Estimated by a model fitted to DFT

| compound | functional | remark | work of separation W_sep [J m⁻²] |
|---|---|---|---|
| film of CsCl(110) [Pm-3m] on LaCuOSe(102) [P4/nmm] | ML-estimated r2SCAN+rVV10 | - | 0.55 |
| film of V3Sb(100) [Pm-3n] on Ni2B(110) [I4/mcm] | ML-estimated r2SCAN+rVV10 | - | 4.35 |
| film of MgAg(100) [Pm-3m] on ScAl3(110) [Pm-3m] | ML-estimated r2SCAN+rVV10 | - | 2.12 |
| Sr(111) on BaSO4(100) (baryte structure) | ML-estimated r2SCAN+rVV10 | this method failed a lab check: a work of adhesion's change between two substrates | 0.98 |
| film of SrTl(110) [Pm-3m] on CdSnP2(110) [I-42d] | ML-estimated r2SCAN+rVV10 | this method failed a lab check: work of separation | 1.53 |
| film of CuAu(110) [P4/mmm] on SrCaSn(100) [Pnma] | ML-estimated r2SCAN+rVV10 | this method failed a lab check: work of separation | 1.47 |
| Pbcn W2C(010) on I4/mmm Sr2TiO4(110) | ML-estimated r2SCAN+rVV10 | this method failed a lab check: work of separation | 2.16 |
| film of Ni2In3(0001) [P-3m1] on CrB(010) [Cmcm] | ML-estimated r2SCAN+rVV10 | - | 2.89 |